Estimated by a model fitted to DFT

Q: What does ML-estimated HSE06 give for Ti_Zr–Ta_Zr in monoclinic ZrO2 [P21/c]?
A: The binding energy (positive if they attract) (Ta_Zr(0) + Ti_Zr(-1) → Ta_Zr–Ti_Zr(-1)) is 0.09 eV.

Q: What does ML-estimated HSE06 give for Mo_B–Hf_B in h-BN?
A: The binding energy (positive if they attract) (between neutral defects) is 1.72 eV.

Q: What does surrogate HSE06 give for Li_Al–Ca_Al in α-Al2O3 [R-3c]?
A: The binding energy (positive if they attract) (Ca_Al(-1) + Li_Al(-2) → Ca_Al–Li_Al(-3)) is -0.82 eV.

Q: What does estimated HSE06 give for O_i–Nb_Si in β-Si3N4?
A: The binding energy (positive if they attract) (Nb_Si(+1) + O_i(-2) → Nb_Si–O_i(-1)) is 2.51 eV.

Task: estimate the surrogate HSE06 result for Mg_Si–B_Ge in zinc-blende Si0.5Ge0.5 (an ordered alloy).
Answer: binding energy (positive if they attract) (between neutral defects) 0.47 eV

Q: What does ML-estimated HSE06 give for Be_i–Ta_Ga in α-GaN?
A: The binding energy (positive if they attract) (between neutral defects) is 0.79 eV.

Task: estimate the ML-HSE06 result for Co_i–C_i in rutile GeO2.
Answer: binding energy (positive if they attract) (between neutral defects) 1.42 eV

Task: estimate the surrogate HSE06 result for Ag on Ga's site next to interstitial Fe in β-Ga2O3 [C2/m].
Answer: binding energy (positive if they attract) (Fermi level at the conduction band's bottom) 0.85 eV

Q: What does surrogate HSE06 give for Ti_Hf–Lu_Hf in ferroelectric orthorhombic HfO2?
A: The binding energy (positive if they attract) (Fermi level at the host's own trapped hole's level) is 0.05 eV.

Task: estimate the ML-HSE06 result for Se_C–Mg_C in C [Fd-3m].
Answer: binding energy (positive if they attract) (between neutral defects) 6.79 eV

Q: What does ML-HSE06 give for S on O's site next to Sc on Si's site in α-quartz SiO2 [P3221]?
A: The binding energy (positive if they attract) (S_O(+1) + Sc_Si(+1) → S_O–Sc_Si(+2)) is 3.94 eV.

Task: estimate the surrogate HSE06 result for Fe_i–C_Ga in CuAu-I ordered In0.5Ga0.5As (an ordered alloy).
Answer: binding energy (positive if they attract) (C_Ga(+1) + Fe_i(+1) → C_Ga–Fe_i(+2)) -0.07 eV

Task: estimate the ML-predicted HSE06 result for Sr_In–Al_In in cubic In2O3.
Answer: binding energy (positive if they attract) (between neutral defects) 0.59 eV

Q: What does ML-estimated HSE06 give for Li_i–As_Y in cubic Y2O3 [Ia-3]?
A: The binding energy (positive if they attract) (between neutral defects) is 1.86 eV.

Q: What does ML-predicted HSE06 give for N_O–Ga_Sc in cubic Sc2O3?
A: The binding energy (positive if they attract) (Ga_Sc(0) + N_O(-1) → Ga_Sc–N_O(-1)) is 0.38 eV.

Q: What does estimated HSE06 give for v_O–F_O in fluorite CeO2?
A: The binding energy (positive if they attract) (between neutral defects) is 0.03 eV.